Estimated by a model fitted to DFT

compound; space group; system; theory; result
4H-silicon carbide; #186; complex of P incorporated on the Si sublattice and the Cl interstitial; ML-HSE06; pair binding energy for E_F at midgap (positive means attraction) -0.32 eV
rutile germanium oxide; -; complex of P incorporated on the Ge sublattice and Zn incorporated on the Ge sublattice; ML-predicted HSE06; pair binding energy for P_Ge⁺¹ + Zn_Ge⁻² ⇌ (P_Ge–Zn_Ge)⁻¹ (positive means attraction) 1.2 eV
α-aluminium oxide; #167; complex of Ag incorporated on the Al sublattice and Ta incorporated on the Al sublattice; ML-predicted HSE06; pair binding energy for Ag_Al⁻² + Ta_Al⁻² ⇌ (Ag_Al–Ta_Al)⁻⁴ (positive means attraction) -0.78 eV
monoclinic HfO2; P21/c; P on Hf's site next to interstitial Be; ML-predicted HSE06; pair binding energy for P_Hf⁻¹ + Beᵢ⁺² ⇌ (P_Hf–Beᵢ)⁺¹ (positive means attraction) 2.12 eV
m-zirconium oxide; -; complex of Ge incorporated on the Zr sublattice and the Fe interstitial; estimated HSE06; pair binding energy for neutral pair from neutral constituents (positive means attraction) 0.85 eV
quartz (silicon dioxide); #154; complex of P incorporated on the Si sublattice and the H interstitial; ML-predicted HSE06; pair binding energy for neutral pair from neutral constituents (positive means attraction) 4.17 eV
aluminum nitride (AlN); -; complex of La incorporated on the Al sublattice and Sn incorporated on the Al sublattice; ML-HSE06; pair binding energy for La_Al⁺¹ + Sn_Al⁺¹ ⇌ (La_Al–Sn_Al)⁺² (positive means attraction) -0.3 eV
germanium (Ge); -; complex of a substitutional S atom and a substitutional Zn atom; ML-predicted HSE06; pair binding energy for S_Ge⁺² + Zn_Ge⁻² ⇌ (S_Ge–Zn_Ge)⁰ (positive means attraction) 1.73 eV
bixbyite indium sesquioxide; #206; complex of the N interstitial and the Na interstitial; estimated HSE06; pair binding energy for Nᵢ⁺¹ + Naᵢ⁺¹ ⇌ (Nᵢ–Naᵢ)⁺² (positive means attraction) -0.06 eV
tetragonal strontium titanium oxide; -; complex of Cd incorporated on the Ti sublattice and Sn incorporated on the Sr sublattice; ML-estimated HSE06; pair binding energy for Cd_Ti⁻² + Sn_Sr⁺² ⇌ (Cd_Ti–Sn_Sr)⁰ (positive means attraction) 0.36 eV
2H-WS2; P63/mmc; Ag on W's site next to Ta on W's site; ML-predicted HSE06; pair binding energy for E_F at midgap (positive means attraction) -0.17 eV
2H-MoS2; P63/mmc; N on S's site next to a vacancy of S; ML-estimated HSE06; pair binding energy for neutral pair from neutral constituents (positive means attraction) 0.51 eV
silicon (Si); -; complex of a substitutional S atom and the Li interstitial; ML-predicted HSE06; pair binding energy for E_F at the CBM (positive means attraction) 0.78 eV
ordered Hf₀.₅Zr₀.₅O₂; #7; complex of Zn incorporated on the Zr sublattice and the C interstitial, an ordered alloy; ML-HSE06; pair binding energy for Zn_Zr⁻² + Cᵢ⁰ ⇌ (Zn_Zr–Cᵢ)⁻² (positive means attraction) 0.94 eV
gallium(III) nitride (GaN); -; complex of Ca incorporated on the Ga sublattice and Cu incorporated on the Ga sublattice; ML-predicted HSE06; pair binding energy for Ca_Ga⁰ + Cu_Ga⁰ ⇌ (Ca_Ga–Cu_Ga)⁰ (positive means attraction) 0.66 eV
gallium(III) arsenide (GaAs); -; complex of Cu incorporated on the Ga sublattice and Mo incorporated on the Ga sublattice; ML-estimated HSE06; pair binding energy for neutral pair from neutral constituents (positive means attraction) 1.39 eV